Formula & Space group & Functional & Reflectance (dip in reflectance) [%] \\
\hline
pyrochlore In$_{2}$Ru$_{2}$O$_{7}$ & - & ML-r2SCAN meta-GGA & 17.7 \\
La$_{2}$MnCo$_{3}$ & Cmcm, #63 & ML-r2SCAN meta-GGA & 54.7 \\
Y3Sc4Ga4 & Immm & ML-r2SCAN meta-GGA & 43.2 \\
VZn$_{2}$FeIr$_{2}$Au$_{2}$ & Fm$\bar{3}$m, #225 & ML-r2SCAN meta-GGA & 54.7 \\
Ba$_{3}$Ga$_{16}$AgAs$_{9}$Ir$_{3}$ & P4mm, #99 & ML-r2SCAN meta-GGA & 42.5 \\
Ca$_{2}$NiSi$_{2}$ & C2/m, #12 & ML-r2SCAN meta-GGA & 39.5 \\
Sc$_{3}$Hf$_{3}$MnN$_{8}$ & R$\bar{3}$m, #166 & ML-r2SCAN meta-GGA & 15.9 \\
Ca$_{2}$LaScSe$_{4}$ & P2/m, #10 & ML-r2SCAN+rVV10 & 8.0 \\
Pt5Sn7 & I4mm & ML-r2SCAN meta-GGA & 52.5 \\
CuIrSn & P$\bar{6}$2c, #190 & ML-r2SCAN meta-GGA & 42.1 \\
Sc$_{13}$Ga$_{2}$ & P$\bar{1}$, #2 & ML-r2SCAN meta-GGA & 45.8 \\
BaTi$_{2}$Sb$_{2}$ & I4/mmm, #139 & ML-r2SCAN meta-GGA & 32.2 \\
TiIn3F & R3m & ML-r2SCAN+rVV10 & 60.0 \\
Hf$_{6}$Ti$_{4}$SnAs$_{2}$C$_{4}$O$_{2}$ & P$\bar{1}$, #2 & ML-r2SCAN meta-GGA & 39.4 \\
Ca$_{2}$Mg$_{3}$In$_{2}$ & C2/m, #12 & ML-r2SCAN meta-GGA & 61.3 \\
V$_{3}$Mg & Fm$\bar{3}$m, #225 & ML-r2SCAN meta-GGA & 50.0 \\